compound; symmetry; system; theory; remark; result
Al(110)–ML MoSSe (S side down) interface; -; -; ML-r2SCAN+rVV10; -; unrelaxed work of separation 0.75 J/m²
Li2CuAl; C2/m, monoclinic; -; ML-r2SCAN, from the Fermi surface; -; mean plasma frequency 6.59 eV
MgCoIn2F6; Fm-3m, cubic; -; ML-r²SCAN; without LO-TO splitting; top optical phonon 467 cm-1
PdGe on diamond(110); -; -; ML-r2SCAN with HSE06 band edges; this method failed a lab check; electron barrier 4.20 eV
amorphous As28Ge27S37Te8; -; -; ML-r2SCAN+rVV10; a learned potential made the glass; formation energy -0.08 eV/atom
Te13H13N3O5; P-1; -; ML-r2SCAN+rVV10; -; hole mass 0.94 m_e
BaInPbH; P3m1, trigonal; -; ML-r2SCAN+rVV10; -; energy of formation -0.56 eV/atom
Al0.4375Ga0.5625As0.4375P0.5625–MgS heterointerface (substrate: GaAs(001)); -; -; ML-HSE06 + spin-orbit coupling; this method failed a lab check; electron barrier from the first layer into the second 0.28 eV
NdAcSc2O6; I-4m2, tetragonal; -; ML-r²SCAN; 4f levels left out; predicted band gap 4.43 eV
a-SiO2-Y2O3-MgO (molar ratio 69:19:11.9); -; -; ML-r²SCAN; a learned potential made the glass; static dielectric constant 8.7
NiS2O7; P21, monoclinic; H_{i}; ML-r2SCAN with HSE06 band edges; further charges may be stable; transition level above valence band (+1/0) 3.20 eV
BaGa2As2; P2/m; -; ML-r2SCAN+rVV10; -; predicted band gap 0.47 eV